Sr2MgGeO4 [No. 118], calculated at 300 K / ML-r²SCAN / lattice contribution to thermal conductivity in the isotopically pure limit 2.6 W/mK
LaMnCu3O6 [No. 62], calculated at 300 K / ML-r²SCAN / lattice contribution to thermal conductivity in the isotopically pure limit 5 W/mK
CaBi2SOF4 [No. 139], calculated at 300 K / ML-r2SCAN+U / lattice contribution to thermal conductivity in the isotopically pure limit 2.4 W/mK
Li2BeSnSe4 [I-4], at 300 K / ML-r²SCAN / lattice contribution to thermal conductivity in the isotopically pure limit 8 W/mK
ordered Sn0.5Ge0.5Pt3O8 [No. 2], temperature: 300 / ML-r²SCAN / isotopically pure average lattice thermal conductivity at 300 K (r2SCAN, BTE) 39 W/mK
Na2RhH5 [No. 62], temperature: 300 / ML-r²SCAN / isotopically pure average lattice thermal conductivity at 300 K (r2SCAN, BTE) 2.8 W/mK
Ca2Sn(C2O4)2 [No. 4] / ML-r²SCAN / isotopically pure average lattice thermal conductivity at 300 K (r2SCAN, BTE) 1.0 W/mK
Cs5Mg3Br4Cl9 [Pbam], at 300 K / ML-r2SCAN+rVV10 / lattice contribution to thermal conductivity in the isotopically pure limit 0.4 W/mK
ThIr4As10Al2 [No. 47] / ML-r²SCAN / isotopically pure average lattice thermal conductivity at 300 K (r2SCAN, BTE) 5 W/mK
CsErAl7Ga7Cu14O30 [No. 6] / ML-r²SCAN / isotopically pure average lattice thermal conductivity at 300 K (r2SCAN, BTE) 10 W/mK
KZnGaF6 [P-1], temperature: 300 / ML-r²SCAN / isotopically pure average lattice thermal conductivity at 300 K (r2SCAN, BTE) 1.5 W/mK
Al6Si4Ge2O21 [No. 54], calculated at 300 K / ML-r²SCAN / lattice contribution to thermal conductivity in the isotopically pure limit 17 W/mK